ML estimates for materials that may not exist

With ML-r²SCAN, we obtain for Zr6GaSb2 (space group P-62m) a direction-averaged coefficient of linear thermal expansion (CLTE) at room temperature of 8.3 10⁻⁶/K.